- InP/Ga₀.₅₆₂₅Al₀.₄₃₇₅As interface, strained to GaAs (110): ML-HSE06 + SOC (remark: this method failed a lab check) hole barrier from the first layer into the second 0.0 eV
- AlSb₀.₈₇₅As₀.₁₂₅/Al₀.₈₁₂₅In₀.₁₈₇₅As interface, strained to GaAs₀.₅Sb₀.₅ (001): ML-HSE06 + SOC (remark: this method failed a lab check) hole barrier from the first layer into the second 0.7 eV
- GaSb₀.₅As₀.₅/InAs interface, strained to AlAs (001): ML-HSE06 + SOC (remark: this method failed a lab check) hole barrier from the first layer into the second 0.3 eV
- Si0.28125Ge0.71875/Si0.125Ge0.875 on Si0.5Ge0.5(001): ML-HSE06 + SOC (remark: this method failed a lab check) hole barrier from the first layer into the second -0.2 eV
- ZnS/MgS on GaAs(110): ML-HSE06 + SOC (remark: this method failed a lab check) hole barrier from the first layer into the second 1.1 eV
- Zn0.75Hg0.25Se0.5Te0.5/ZnS0.0625Se0.9375 on ZnSe(110): ML-HSE06 + SOC (remark: this method failed a lab check) hole barrier from the first layer into the second 1.0 eV
- Zn₀.₉₃₇₅Cd₀.₀₆₂₅O/Ga₀.₄₃₇₅Al₀.₅₆₂₅N interface, strained to GaN (101̄0): ML-HSE06 + SOC (remark: this method failed a lab check) hole barrier from the first layer into the second 0.4 eV
- CdTe₀.₃₁₂₅S₀.₆₈₇₅/Al₀.₁₈₇₅In₀.₈₁₂₅P interface, strained to InP (001): ML-HSE06 + SOC (remark: this method failed a lab check) hole barrier from the first layer into the second 0.0 eV
- Ga₀.₆₂₅Al₀.₃₇₅As/In₀.₃₁₂₅Al₀.₆₂₅Ga₀.₀₆₂₅As₀.₉₃₇₅P₀.₀₆₂₅ interface, strained to GaAs (001): ML-HSE06 + SOC (remark: this method failed a lab check) hole barrier from the first layer into the second 0.0 eV
- In₀.₆₂₅Ga₀.₃₇₅As₀.₆₈₇₅P₀.₃₁₂₅/ZnSe₀.₇₅S₀.₂₅ interface, strained to In₀.₆₈₇₅Ga₀.₃₁₂₅P (001): ML-HSE06 + SOC (remark: this method failed a lab check) hole barrier from the first layer into the second 0.9 eV
- In0.25Ga0.75As0.1875P0.8125/Al0.9375Ga0.0625As on GaAs(001): ML-HSE06 + SOC (remark: this method failed a lab check) hole barrier from the first layer into the second 0.2 eV
- AlAs/MgSe interface, strained to GaAs (001): ML-HSE06 + SOC (remark: this method failed a lab check) hole barrier from the first layer into the second 1.4 eV
- Ga₀.₁₂₅In₀.₈₇₅As/InP₀.₃₁₂₅As₀.₆₈₇₅ interface, strained to InP (001): ML-HSE06 + SOC (remark: this method failed a lab check) hole barrier from the first layer into the second 0.1 eV
- AlP/GaP₀.₆₂₅As₀.₃₇₅ interface, strained to GaAs₀.₃₇₅P₀.₆₂₅ (001): ML-HSE06 + SOC (remark: this method failed a lab check) hole barrier from the first layer into the second -0.8 eV
- Ge/Ge₀.₇₁₈₇₅Si₀.₂₈₁₂₅ interface, strained to In₀.₆₂₅Al₀.₃₇₅P (110): ML-HSE06 + SOC (remark: this method failed a lab check) hole barrier from the first layer into the second 0.2 eV
- Ge/Ge on Si0.59375Ge0.40625(110): ML-HSE06 + SOC (remark: this method failed a lab check) hole barrier from the first layer into the second 0.0 eV